| Formula | Symmetry | Method | Reflectance (633 nm) [%] |
|---|---|---|---|
| YTi$_{3}$Ga$_{2}$Cu$_{12}$Sn$_{18}$ | Cmmm | ML-r2SCAN | 65.3 |
| La$_{3}$CuZn | Cmcm | ML-r2SCAN | 62.0 |
| Hf$_{2}$MoRh$_{5}$As$_{2}$ | C2/m | ML-r2SCAN | 54.1 |
| Ag$_{6}$Zn$_{6}$Mn | Immm | ML-r2SCAN | 72.9 |
| SrMgPd2Si2 | P-3m1 | ML-r2SCAN | 64.9 |
| YPd$_{4}$In$_{3}$ | P4/mmm | ML-r2SCAN | 50.4 |
| MgRhCo$_{4}$ | Pmma | ML-r2SCAN | 64.2 |
| Ti$_{4}$ZnCo$_{5}$ | P4/mmm | ML-r2SCAN | 50.7 |
| Sr$_{3}$PaPu$_{2}$N$_{6}$ | C2/m | ML-r2SCAN | 23.4 |
| LaMg$_{8}$ | I4/mmm | ML-r2SCAN | 77.1 |
| Pt$_{4}$Ga$_{7}$ | P$\bar{4}$3m | ML-r2SCAN | 70.3 |
| CaNi2Cu10 | Fmmm | ML-r2SCAN | 64.1 |
| Y$_{3}$Hf$_{3}$Ru$_{2}$Rh$_{4}$ | R$\bar{3}$ | ML-r2SCAN | 53.0 |
| Ba3Ag2 | R-3 | ML-r2SCAN | 58.9 |
| ScAgZn$_{2}$ | Cmcm | ML-r2SCAN | 58.9 |
| La$_{4}$Al$_{3}$Si | Pmm2 | ML-r2SCAN | 50.4 |
| Mg2FIn | P-4m2 | ML-r2SCAN | 65.5 |
| Au6Ga2Ge | C2/m | ML-r2SCAN | 75.4 |
| UGa$_{4}$ | Imma | ML-r2SCAN | 65.1 |
| LaRhIn$_{4}$ | Cmcm | ML-r2SCAN | 60.5 |
| Sr$_{2}$LaMg | P4mm | ML-r2SCAN | 62.2 |
| BaPb$_{2}$ | P6$_{3}$/mmc | ML-r2SCAN | 56.8 |
| Sc6AlIn4SnRh6 | Amm2 | ML-r2SCAN | 50.6 |
| Sc2NbMn5B2 | P4/mbm | ML-r2SCAN | 51.8 |